## Ca₁₃Hg₂ in #2
ML-DFT-r2SCAN results
plasma frequency: 2.59 eV

## HfSiS/hafnium diselenide monolayer junction
ML-r2SCAN+rVV10 results
unrelaxed separation energy per unit area: 0.27 J/m²